Please note that all values here are machine-learned estimates of the indicated method's results, not actual calculations or measurements. Some random noise has been added.

For a complex of substitutional Cd on the Ge site and a single La atom replacing Ge at nearest-neighbour separation in Ge, the estimated HSE06 pair dissociation energy (energy needed to split the neutral pair into isolated neutral defects) is 1.3 eV.
The separation energy per unit area (after relaxation, impurity kept on the side that minimizes the energy) obtained with estimated r2SCAN+rVV10 for the Pd(111)/ζ-Fe2N-type Mo2C(111) boundary decorated with 2.0 atoms/nm² of Mn (remark: this method has passed no lab check, and failed one on pairs that react) is 4.2 J/m².
The predicted pair binding energy (neutral charge states, negative if unbound) for the first-neighbour pair formed by interstitial Co and one Li atom in place of a host Cu atom in Cu2O (Pn-3m), using estimated HSE06, is 1.1 eV.
The estimated r2SCAN+rVV10 data give the relaxed separation work (lower of the values for leaving the impurity on the film or on the substrate) for the Ir(111)/Ti-ended Ti5Si3(10-11) (Mn5Si3 structure) interface after the addition of 3/4 ML of Cl (remark: this method has passed no lab check, and failed one on pairs that react) as 0.7 J/m2.
For the complex formed when one Ti atom in an interstitial position joins the vacancy-dopant cluster Sn4V in Si, the capture energy (drop in energy on adding one neutral interstitial to the neutral cluster) at the estimated HSE06 level of theory is about 1.49 eV.
The estimated HSE06 prediction for the defect-pair binding energy (all species neutral, positive for attraction) of a single Br atom replacing N adjacent to a single In atom replacing Ga in GaN is about 0.9 eV.
At the estimated r2SCAN level, the segregation energy (energy change on moving the dopant from inside the semiconductor to its most stable interface site) for Be on the Si sublattice at an interface site in the CoSi2/Si(110) stack (remark: an idealized interface) is -1.8 eV.
If estimated HSE06 is used for the Br_P substitutional defect as a nearest neighbour of Br occupying one P site in zinc-blende GaP (remark: all defects neutral), the resulting defect-defect binding energy is 0.1 eV.
Based on estimated HSE06, the defect-pair binding energy for the first-neighbour pair formed by Y on the Ge sublattice and O at a site normally held by Ge in SiGe (remark: all defects neutral) is estimated at 3.6 eV.
The estimated r2SCAN number for the relaxed work of adhesion of VB(111) (CrB structure) covered first with 11.4 F atoms per square nanometre and then with Au(001) (remark: not checked against measurements) is about 0.1 J/m2.
The estimated r2SCAN functional places the interface segregation energy (referenced to the dopant inside the semiconductor, negative if the best interface site attracts it) for one Al atom in an interstitial position at the boundary between SiGe(001) and a film of amorphous SrO (remark: an idealized interface; a learned potential made the glass) at -3.2 eV.
Turning to As at a site normally held by Mo and Co on the Te sublattice on neighbouring sites in monolayer MoTe2, the estimated HSE06 defect-pair binding energy (all species neutral, positive for attraction) amounts to 1.75 eV.
Applied to the 1NN complex of Ag substituting for Ge with the B_i defect in SiGe, ordered as zinc blende (the real alloy is random) (remark: all defects neutral), estimated HSE06 gives the pairwise binding energy as 3.44 eV.
At the estimated HSE06 level, the pairwise binding energy for SiGe, ordered as zinc blende (the real alloy is random) containing one P atom in place of a host Ge atom and substitutional Co on the Si site as nearest neighbours (remark: all defects neutral) is 2.2 eV.
The short answer is that the estimated r2SCAN relaxed work of separation (cost per unit area of detaching the film, with the impurity on the more favourable face) for the Ni(111)/spinel-type ZnAl2O4(001) junction incorporating Cl at an areal density of 4.6 nm^-2 (remark: not checked against measurements) is 0.03 J/m2.
